{"formula": "K2NaGaF6", "sg": "R-3m", "xc": "ML-r2SCAN shifted to the HSE06 gap", "predicted offset of the absorption onset above the band gap [eV]": 0.372}
{"formula": "tetragonal NaFeBe2F8", "sg": "I422, no. 97", "xc": "ML-r2SCAN+SOC", "valence-band spin splitting [meV]": 0.02}
{"formula": "Ba2Pt4HfIn3", "sg": "P-4m2", "xc": "ML-DFT-r2SCAN", "Im ε_inter at ħω = 2 eV": 13.2}
{"formula": "tetragonal Lu3PdZn2", "sg": "P4mm, no. 99", "xc": "ML-DFT-r2SCAN", "Im ε_inter at ħω = 3 eV": 9.7}
{"formula": "tetragonal double perovskite Sr2GaSbO6 (101)", "case": "from the bulk band edges", "xc": "ML-DFT-HSE06", "EA [eV]": 2.74}
{"formula": "monoclinic C7H4Sb2O2As", "sg": "P21, no. 4", "xc": "ML-r2SCAN+rVV10 shifted to the HSE06 gap", "Abbe no.": 9.2}
{"formula": "monoclinic SrCs4", "sg": "C2/m, no. 12", "xc": "ML-DFT-r2SCAN", "position of the lowest plasmon resonance [eV]": 4.1}
{"formula": "tetragonal MnZnAl", "sg": "I4mm, no. 107", "xc": "ML-DFT-r2SCAN", "spin polarisation P(E_F) [%]": -25}